ML-r2SCAN shifted to the HSE06 gap predicts that triclinic AlCa₂O₅Sc (P1̄) has a Abbe number of 46.9.
ML-r2SCAN shifted to the HSE06 gap gives monoclinic BiFr₅O₁₆W₄ (C2/c) a Abbe number of 34.4.
ML-r2SCAN shifted to the HSE06 gap gives monoclinic GaNa₃O₆Rh₂ (C2/m) a Abbe number of 20.9.
ML-r2SCAN+U shifted to the HSE06 gap predicts that CuCaZnF6 (P42nm) has a Abbe number of 83.
ML-r2SCAN+rVV10 shifted to the HSE06 gap predicts that rhombohedral CdCl₆SnTl₂ (R3̄) has a Abbe number of 14.6.
ML-r2SCAN shifted to the HSE06 gap gives rhombohedral Ge₃O₆Se (R3̄) a Abbe number of 23.1.
ML-r2SCAN+rVV10 shifted to the HSE06 gap predicts that triclinic BrH₁₇N₁₄O₃ (P1̄) has a Abbe number of 36.0.
ML-r2SCAN shifted to the HSE06 gap predicts that tetragonal ordered Zn₀.₅Mg₀.₅Se (P4̄m2) has a Abbe number of 13.6.
ML-r2SCAN shifted to the HSE06 gap gives monoclinic La₉O₄₈Sb₇Si₇W (Pc) a Abbe number of 43.8.
ML-r2SCAN shifted to the HSE06 gap predicts that KNa3SnF8 (R-3m) has a Abbe number of 91.
ML-r2SCAN+U shifted to the HSE06 gap gives triclinic F₁₈Li₂Pd₃RbZn₃ (P1̄) a Abbe number of 11.3.
ML-r2SCAN+rVV10 shifted to the HSE06 gap gives monoclinic F₁₀Hg₂MgMo (C2/c) a Abbe number of 29.6.